Approximate values from a learned model for known or invented materials (not calculations):

formula	space group	case	theory	remark	transition level above valence band (0/-1) [eV]
triclinic TiMg4N4	P-1	aluminum substitutional on titanium	ML-r2SCAN with HSE06 band edges	further charges may be stable	0.79
monoclinic VInO4	P2/c	silicon substitutional on vanadium	ML-DFT-HSE06	further charges may be stable	0.88
KAgCl4	C2/c	Cl vacancy	ML-DD-RSH-CAM	further charges may be stable	2.94
Cu2HgSiTe3S	Cm	N on S's site	ML-DD-RSH-CAM	further charges may be stable	0.06
tetragonal Al3AgP2Se2	P-4m2	silicon substitutional on phosphorus	ML-r2SCAN+rVV10 with HSE06 band edges	further charges may be stable	0.58
In9Ga4BiP12	R3	Bi vacancy	ML-r2SCAN with HSE06 band edges	further charges may be stable	0.77
trigonal HfLaSbO6	P-31c	barium substitutional on oxygen	ML-DFT-HSE06	further charges may be stable	4.39
monoclinic In2Ag2Te3S	C2	cobalt substitutional on indium	ML-DD-RSH-CAM	further charges may be stable	0.08